Values estimated by a neural network for real and hypothetical materials.

[ML-r2SCAN] SnSbAsS (space group R3m): modulus of elasticity = 29.4 GPa